Machine-learning estimates, not calculations

monoclinic HfO2 (P21/c), interstitial F next to interstitial Li
functional: ML-predicted HSE
binding energy Eb (F_{i}[0] + Li_{i}[+1] → (F_{i}–Li_{i})[+1], positive = bound): 0.45 eV